Neural-network predictions for known or invented materials (not first-principles results)

Sr4Ca3Sc2 in C2/m / ML-DFT (r2SCAN) / formation energy per atom 0.12 eV atom⁻¹